Estimates for ideal, clean interfaces

With surrogate r2SCAN+rVV10, we obtain for I-42d AgGaS2(101) on Fm-3m CaSe(100) a work of separation (WoS) of 0.5 J m⁻².
Calculations on Ag(100) deposited on Lu2O3(110) with surrogate r2SCAN+rVV10 (remark: this method failed a lab check: work of separation) yield a work of separation (WoS) of 0.96 J m⁻².
With surrogate r2SCAN+rVV10, we obtain for NiO(100) deposited on Sr3V2O8(01-15) a work of separation (WoS) of 1 J m⁻².
With surrogate r2SCAN+rVV10, we obtain for Ba3SnO(100) deposited on KNdS2(10-14) (remark: this method failed a lab check: work of separation) a work of separation (WoS) of 0.75 J m⁻².
Calculations on Al(111) on MoB(110) (α-MoB structure) with surrogate r2SCAN+rVV10 (remark: this method has passed no lab check, and failed one on pairs that react) yield an interfacial cleavage energy of 2.97 J m⁻².
Calculations on GaSb(110) deposited on cubic ZnS(110) with surrogate r2SCAN+rVV10 yield a work of separation (WoS) of 0.37 J m⁻².
Calculations on LuPd(111) deposited on InSb(111)A with surrogate r2SCAN+rVV10 (remark: this method failed a lab check: work of separation) yield a work of separation (WoS) of 2.06 J m⁻².
Calculations on LaZn(111) deposited on Os(10-10) with surrogate r2SCAN+rVV10 yield a work of separation (WoS) of 3.77 J m⁻².
Calculations on Hf2Si(001) deposited on SnTe(110) with surrogate r2SCAN+rVV10 (remark: this method failed a lab check: work of separation) yield a work of separation (WoS) of 2.28 J m⁻².
Calculations on Fm-3m NaCl(110) on I-42d AgAlS2(103) with surrogate r2SCAN+rVV10 yield a work of separation (WoS) of 0.5 J m⁻².
Calculations on Ba2ZnBi2(110) deposited on rhombohedral InSe(0001) with surrogate r2SCAN+rVV10 yield a work of separation (WoS) of 0.38 J m⁻².
With surrogate r2SCAN+rVV10, we obtain for P6/mmm YGa2(10-11) on Cmcm DyCl3(021) (remark: this method failed a lab check: work of separation) a work of separation (WoS) of 0.6 J m⁻².
With surrogate r2SCAN+rVV10, we obtain for PdCoO2(0001) deposited on NiCl2(0001) (remark: this method failed a lab check: work of separation) a work of separation (WoS) of 1.03 J m⁻².
With surrogate r2SCAN+rVV10, we obtain for I4/mcm Hf2Si(001) on Pnnm CaBr2(010) (remark: this method failed a lab check: work of separation) a work of separation (WoS) of 0.86 J m⁻².
With surrogate r2SCAN+rVV10, we obtain for Fd-3m LiZn(110) on I4/mmm SrGa4(112) a work of separation (WoS) of 1.63 J m⁻².
Calculations on SrCaSi(001) deposited on AlGaN2(100) [wurtzite (11-20)] with surrogate r2SCAN+rVV10 yield a work of separation (WoS) of 1.33 J m⁻².
Calculations on Nb5Ge3(110) deposited on BaSnF6(10-10) with surrogate r2SCAN+rVV10 (remark: this method failed a lab check: work of separation) yield a work of separation (WoS) of 1.38 J m⁻².
Calculations on P63/mmc Ti2GaC(0001) on Fd-3m SrPd2(111) with surrogate r2SCAN+rVV10 yield a work of separation (WoS) of 2.57 J m⁻².
Calculations on Im-3m W(110) on R-3 SbI3(01-12) with surrogate r2SCAN+rVV10 (remark: this method failed a lab check: work of separation) yield a work of separation (WoS) of 1.95 J m⁻².
With surrogate r2SCAN+rVV10, we obtain for Pd2Si(10-10) deposited on NaScO2(0001) (remark: this method failed a lab check: work of separation) a work of separation (WoS) of 0.76 J m⁻².
With surrogate r2SCAN+rVV10, we obtain for Pd3Sn(111) deposited on AgCoO2(0001) (remark: this method failed a lab check: work of separation) a work of separation (WoS) of 2.35 J m⁻².
Calculations on CuInTe2(110) deposited on AlSb(110) with surrogate r2SCAN+rVV10 yield a work of separation (WoS) of 1.23 J m⁻².
With surrogate r2SCAN+rVV10, we obtain for ZrSiO4(110) deposited on KBr(100) a work of separation (WoS) of 0.29 J m⁻².
With surrogate r2SCAN+rVV10, we obtain for hexagonal La(0001) deposited on triclinic HfZrO4(101) [baddeleyite (-101)] (remark: this method failed a lab check: work of separation) a work of separation (WoS) of 1.77 J m⁻².